Estimates, from a fitted model

Columns: ML-estimated band gap [eV]; ML-estimated volume per atom [Å³]
SnTe0.1Se0.9 | 0.68, 27.6
Tb6TaO12 | 3.95, 13.77
Ca4Ta1.96Nb0.04O9 (P21/c) | 4.57, 12.97
Ba2BeCd2N14C8 | 4.02, 14.07
GeBi2O4 | 2.76, 15.67
LiBr0.9Cl0.1 | 7.32, 20.7
BaIn2NiO5 | 1.92, 13.47
Ba0.24Zn0.76O | 3.50, 13.94
SbH8N4Cl | 4.02, 10.70
Nd1.9Pr0.1Se3 | 1.78, 25.9
Rb2BaV2Se11 | 1.27, 29.2
Li0.95Zn0.05Ge1.92Ga0.08N3 | 3.77, 11.28
Rb2PdO2 | 1.93, 18.30
KAl0.9In0.1S2O8 (P321) | 7.01, 13.00
Ag2CdSn0.9Se0.1S4 | 1.79, 24.3
KCaF3 (Pm-3m) | 10.87, 16.84
Sb0.53Bi0.47SeI | 1.43, 31.6
Li3BiO4 | 2.90, 10.24
Cd0.09Zn0.91Se | 2.54, 23.2
CdBiAlSe4 (P4/nbm) | 1.54, 27.1
Cs0.8Rb0.2SmS2 | 3.53, 30.0
Cu6AsSe5Cl | 1.20, 19.60
BaCoBrO2 | 2.29, 19.77
Dy4Ge(SeO)4 | 1.59, 18.57
Cs0.01Rb2Tl0.99BiCl6 | 2.65, 33.8
CaMo0.84W0.16O4 | 4.33, 13.04
BeCN2 | 4.99, 9.60
CsCa6InGe8O24 | 4.85, 14.20
Cs2Mn3Ge5O14 | 3.62, 15.52
GdMg2GaTe5 | 1.23, 29.7
Ca0.8Mn0.2O (Fm-3m) | 4.04, 13.32
CsAlZnS3 | 4.23, 26.5